Estimated by a model fitted to DFT

ML-predicted r²SCAN+rVV10 gives terbium nitride (100) with a zinc(0001) overlayer (remark: this method failed a lab check: work of separation) a work of separation W_sep of 1.1 J m-2.
ML-predicted r²SCAN+rVV10 predicts that La₃TaO₇(001) with an yttrium oxyfluoride (0001) overlayer has a work of separation W_sep of 0.7 J m-2.
ML-predicted r²SCAN+rVV10 predicts that Pm-3m ThRh3(110) on R-3 CaSnO3(10-14) (remark: this method failed a lab check: work of separation) has a work of separation W_sep of 2.4 J m-2.
ML-predicted r²SCAN+rVV10 predicts that zinc gallate (110) with a Ti₅Se₄(100) overlayer (remark: this method failed a lab check: work of separation) has a work of separation W_sep of 1.3 J m-2.